Learned estimates of DFT results (not first-principles results)

Rb2NaGaO3 (space group C2/m) by ML-HSE06 -> reflectance in the transparent region below the gap 0.062
AlTe7VY3 (space group P63) by ML-HSE06 -> reflectance in the transparent region below the gap 0.24
IrO4Sc (space group P21/c) by ML-HSE06 -> reflectance in the transparent region below the gap 0.28
Mo5Se2Br15 (space group I-42d) by ML-r2SCAN+U+rVV10 and HSE06 -> reflectance in the transparent region below the gap 0.16
NaC2 (space group I4/mmm) by ML-r²SCAN -> reflectance in the transparent region below the gap 0.07
CaIn2Te4 (space group P2/m) by ML-r2SCAN and HSE06 -> reflectance in the transparent region below the gap 0.22
YIrO4 (space group P21/c) by ML-PBEsol+U -> reflectance in the transparent region below the gap 0.37
Er2O2Te (space group I4/mmm) by ML-HSE06 -> reflectance in the transparent region below the gap 0.19
MoO6ScSn (space group P42nm) by ML-HSE06 -> reflectance in the transparent region below the gap 0.15
Zn(HSeO3)2 (space group P21/c) by ML-r2SCAN and HSE06 -> reflectance in the transparent region below the gap 0.07
F6GeSe (space group R-3) by ML-HSE06 -> reflectance in the transparent region below the gap 0.052
BiRhS (space group P213) by ML-r²SCAN -> reflectance in the transparent region below the gap 0.45
HgNb(PO4)3 (space group P312) by ML-HSE06 -> reflectance in the transparent region below the gap 0.07
As2BaS6Si (space group P21/c) by ML-r2SCAN and r2SCAN+rVV10 -> reflectance in the transparent region below the gap 0.16
ZnSc2S4 (space group P-3m1) by ML-HSE06 -> reflectance in the transparent region below the gap 0.18
AsBiMg3 (space group P21) by ML-HSE06 -> reflectance in the transparent region below the gap 0.26
Cd2O3Pb (space group Pnma) by ML-r²SCAN -> reflectance in the transparent region below the gap 0.17
Fr2LiInCl6 (space group R-3m) by ML-HSE06 -> reflectance in the transparent region below the gap 0.07
Au2Fe2O7Sr (space group I4mm) by ML-HSE06 -> reflectance in the transparent region below the gap 0.16
CoF6Ni2 (space group P-31m) by ML-HSE06 -> reflectance in the transparent region below the gap 0.050
Hf2Mg2O7 (space group C2/m) by ML-HSE06 -> reflectance in the transparent region below the gap 0.08
CoCuNa2O4Rb2 (space group P21/c) by ML-HSE06 -> reflectance in the transparent region below the gap 0.07
CdIn2S4 (space group P-3m1) by ML-r2SCAN and r2SCAN+rVV10 -> reflectance in the transparent region below the gap 0.17
MoPtSn (space group F-43m) by ML-r²SCAN -> reflectance in the transparent region below the gap 0.47